Estimates, from a fitted model

# ML-estimated Debye temperature θ_D [K]; ML-estimated modulus of rigidity [GPa]
Zn0.6Cu0.4O (P63mc) = 386, 40.4
HfP = 347, 82
Co2ZnSb = 325, 57
Li2AlNi intermetallic = 434, 33.0
Nb2SnN4O4 (No. 2) = 427, 55
EuMn13 = 385, 65
B2Co = 801, 136
Rb15Al25Mo2Pb3 intermetallic = 210, 15.5